{"formula": "Rb4I2BrCl", "sg": "I-42m", "xc": "ML-HSE06 hybrid DFT", "predicted band gap [eV]": 4.96}
{"formula": "K4OFCl", "sg": "Cmcm", "xc": "ML-r²SCAN+rVV10", "electron effective mass m* [m0]": 0.49}